ML-r²SCAN predicts that Ca2NiP2 in C2/m has a sunlight absorbed by an opaque piece of 61.0 %.
ML-r²SCAN gives Cu3MnTi4 in P4/mmm a Young's modulus of 148 GPa.
ML-r²SCAN predicts that CoPdGaAl in Pmmm has a reflectance (450 nm) of 42.4 %.
ML-r²SCAN gives Er5S18V9 in C2/m an elastic constant (C12) of 47 GPa.